Estimated by a model fitted to DFT

* 4H-carborundum, diffusion of C-site Ca via C vacancies, 2+ charge state: surrogate DFT-r2SCAN migration barrier 4.81 eV
* β-gallium sesquioxide, diffusion of Ga-site Ag via Ga vacancies, 5- charge state: ML-predicted DFT-HSE06 migration barrier 1.85 eV
* monoclinic zirconium(IV) oxide, As hopping between interstitial positions, 1+ charge state: ML-estimated DFT-r2SCAN migration barrier 2.73 eV
* orthorhombic yttrium(III) fluoride, Co hopping between interstitial positions, 2+ charge state: ML-DFT-r2SCAN migration barrier 1.78 eV
* polar orthorhombic hafnium(IV) oxide, diffusion of Hf-site Fe via Hf vacancies, 5- charge state: ML-estimated DFT-HSE06 migration barrier 2.49 eV
* zinc-blende aluminium arsenide, N hopping between interstitial positions, 1+ charge state: ML-DFT-HSE06 migration barrier 1.82 eV
* bixbyite diindium trioxide, diffusion of In-site Nb via In vacancies, 1- charge state: ML-estimated DFT-r2SCAN migration barrier 3.13 eV
* hexagonal lanthanum sesquioxide, diffusion of La-site As via La vacancies, 1- charge state: ML-DFT-r2SCAN migration barrier 2.17 eV
* ordered zinc-blende GaInAs2, B hopping between interstitial positions, 3+ charge state: ML-DFT-HSE06 migration barrier 1.23 eV
* diamond-cubic elemental silicon, diffusion of Si-site Be via Si vacancies, 2+ charge state: surrogate DFT-HSE06 migration barrier 1.62 eV
* AlN (space group P63mc), Te migration by the interstitial mechanism, wurtzite, charge +2: estimated DFT-r2SCAN migration barrier 1.57 eV
* ZnO (space group P63mc), Ge migration by the vacancy mechanism, wurtzite, on Zn's site, paired with a vacancy of Zn, charge -2: estimated DFT-r2SCAN migration barrier 1.36 eV